Estimated by a model fitted to DFT

ML-predicted r2SCAN+rVV10 run on P-6m2 WC(11-20) on P63mc CdSe(0001)A (remark: this method failed a lab check: work of separation) finished: interfacial work of separation = 1.49 J m⁻²
ML-predicted r2SCAN+rVV10 run on cubic YZn(111)/trigonal AlPO4(0001) junction (remark: this method failed a lab check: work of separation) finished: interfacial work of separation = 2.58 J m⁻²
ML-predicted r2SCAN+rVV10 run on cubic ScSe(100)/monoclinic SrNb2O6(010) junction (remark: this method failed a lab check: work of separation) finished: interfacial work of separation = 1.08 J m⁻²
ML-predicted r2SCAN+rVV10 run on tetragonal BaSrTi2O6(110) [perovskite (100)]/orthorhombic InGaN2(100) [wurtzite (11-20)] junction finished: interfacial work of separation = 2.68 J m⁻²
ML-predicted r2SCAN+rVV10 run on orthorhombic BaAu2P4(001)/hexagonal BN(0001) junction finished: interfacial work of separation = 0.3 J m⁻²
ML-predicted r2SCAN+rVV10 run on cubic BaF2(110)/cubic CeO2(110) junction finished: interfacial work of separation = 0.75 J m⁻²
ML-predicted r2SCAN+rVV10 run on MAX-phase Ti2GaN(0001)/tetragonal NbAs(101) junction finished: interfacial work of separation = 3.91 J m⁻²
ML-predicted r2SCAN+rVV10 run on trigonal Ni2In3(01-11)/orthorhombic Hf3AlN(010) junction finished: interfacial work of separation = 3.3 J m⁻²
ML-predicted r2SCAN+rVV10 run on rhombohedral MoB2(10-11)/β-KBiS2(11-20) junction (remark: this method failed a lab check: work of separation) finished: interfacial work of separation = 1.72 J m⁻²
ML-predicted r2SCAN+rVV10 run on hexagonal SrPd5(10-10)/fcc Au(110) junction finished: interfacial work of separation = 2.77 J m⁻²
ML-predicted r2SCAN+rVV10 run on Fd-3m YRh2(100) on P-3m1 CaI2(0001) (remark: this method failed a lab check: work of separation) finished: interfacial work of separation = 0.55 J m⁻²
ML-predicted r2SCAN+rVV10 run on rhombohedral Al2O3(0001)/rhombohedral IrF3(0001) junction finished: interfacial work of separation = 2.8 J m⁻²